Output of a DFT surrogate for real and hypothetical materials (not first-principles results).

zirconium titanium germanide ZrTi6Ge4 (space group R-3m) / ML-r²SCAN / bulk resistivity at room temperature: 75 μΩ-cm
crystalline Nb3Cu deposited on Al2O3, with 4.5 interfacial O atoms per nm² / ML-r²SCAN (remark: a learned potential made the glass; this method failed a lab check) / EWF: 4.15 eV
calcium zirconium niobium oxide CaZrNb2O8 (space group I-4m2), Zr_Nb, under the most favorable growth conditions for the defect / ML-r2SCAN with HSE06 band edges (remark: further charges may be stable) / formation energy with the Fermi level at midgap: 0.22 eV
a-SiO2/a-HfO2 interface with Pr–Ti oxide interlayer (cation ratio 75:25) / ML-r²SCAN (remark: a learned potential made the glass; this method failed a lab check; the HfO2 is largely crystalline) / threshold voltage shift ΔVth: -0.460 V
Bi2Os2O7 (space group Fd-3m) / ML-r²SCAN / modulus of rigidity (G): 89 GPa
vanadium molybdenum oxide V18Mo4O43 (space group P-1) / ML-r²SCAN / predicted bandgap: 0.00 eV
Mn2Pr2O3S2 (space group I4/mmm) / ML-r²SCAN / bulk modulus K: 94 GPa
yttrium calcium germanide Y3Ca6Ge2 (space group I-4m2) / ML-r2SCAN, quasi-harmonic to first order / r²SCAN orientation-averaged coefficient of linear thermal expansion at 300 K: 15.0 ppm/°C
NbO2F (space group Imma) / ML-HSE06 / high-frequency dielectric constant: 4.06
CsPuO6As (space group P-1) / ML-r²SCAN / valence-band hole effective mass: 14.8 mₑ
Sc0.7Zn0.3O1.35 on 4H-SiC / ML-r2SCAN with hybrid band edges (remark: a learned potential made the glass; this method failed a lab check) / ΔEc (Sc0.7Zn0.3O1.35 relative to 4H-SiC): 0.08 eV
SrTi0.5Zr0.5O3/CaZrO3 heterostructure (substrate: BaTiO3(001)) / an ML model of a dielectric-dependent hybrid + spin-orbit coupling (remark: this method failed a lab check) / ΔEc (CaZrO3 relative to SrZr0.5Ti0.5O3): 1.28 eV
cadmium zinc telluride CdZnTe2 (space group R3m), Sb_Te / an ML model of the study of a defect (r2SCAN, against HSE06's band edges) (remark: further charges may be stable) / E_form (mid-gap Fermi level, growth conditions favoring the defect): 0.45 eV
strontium lutetium iridium oxide Sr3LuIrO6 (space group P63mc), temp. 300 K / ML-r²SCAN / κ_lat without phonon-isotope scattering: 4.5 W m⁻¹ K⁻¹
Mo4OF11 (space group P1) / ML-r2SCAN+U and HSE06 / static dielectric constant: 6.16
barium titanium sulfide Ba4Ti5S15 (space group R-3m) / ML-r²SCAN / bulk modulus K: 53 GPa
Cu9Li4P5Se18 (space group P-1) / ML-r2SCAN+rVV10 (remark: without LO-TO splitting) / highest phonon wavenumber at q = 0 (without LO–TO splitting): 463 cm-1
mercury cadmium oxide HgCdO2 (space group R-3m), Tm_Cd / ML-HSE06 (remark: further charges may be stable; 4f levels left out) / trap level Et − Ev (1+/0): 1.76 eV
palladium indium boride Pd7InB2 (space group C222) / ML-r²SCAN / modulus of rigidity (G): 51 GPa
PtPdMnZr3Hf3 (space group P2/m) / ML-r²SCAN / bulk resistivity at room temperature: 77 μΩ-cm
silver niobium oxide Ag2Nb2O7 (space group C2/m) / ML-r²SCAN / conduction-band effective mass: 2.27 mₑ
Cr(IO3)3 (space group P63) / ML-r²SCAN / static dielectric constant: 8.6
intermetallic Ca6CuAu5 (space group P2/m) / ML-r²SCAN / formation enthalpy: -0.69 eV/atom
Sr5Ni2Zn5 (space group C2/m) / ML-r²SCAN / ħω_p: 3.20 eV
Ag2CdZn3Ga2S8 (space group P1), Al on Zn's site / ML-r2SCAN with HSE06 band edges (remark: further charges may be stable) / trap level Et − Ev (1+/0): 2.66 eV
Rb2CaBeSiS5 (space group Cmcm) / ML-r²SCAN / predicted bandgap: 3.23 eV
a-Sc45Sb29S26 / ML-r2SCAN+rVV10 (remark: a learned potential made the glass) / dens.: 4.57 g/cc
amorphous B0.8In0.2O1.5 on GaAs / ML-r2SCAN with hybrid band edges (remark: a learned potential made the glass; this method failed a lab check) / ΔEc (B0.8In0.2O1.5 relative to GaAs): 1.72 eV
FeVO4 (space group C2/m), (010) surface / ML-r2SCAN+U+rVV10 / ionization energy: 7.02 eV
ZrGe/GaN(10-10) metal-semiconductor junction / ML-r2SCAN with HSE06 band edges (remark: this method failed a lab check) / n-type Schottky barrier: 0.77 eV
amorphous 48.6SiO2–38.4GeO2–13B2O3 (mol%) / ML-r2SCAN with HSE06's shift (remark: a learned potential made the glass; this method failed a lab check) / predicted Tauc gap: 5.98 eV
intermetallic Y3Ga2Sn8 (space group C2/m) / ML-r²SCAN / bulk modulus K: 58 GPa